# Surrogate-model predictions for materials that may not exist (not simulated directly)

Q: What does ML-r2SCAN meta-GGA give for a-HfSiO4 with a TiMo overlayer (remark: a learned potential made the glass; this method failed a lab check)?
A: The effective work function is 4.0 eV.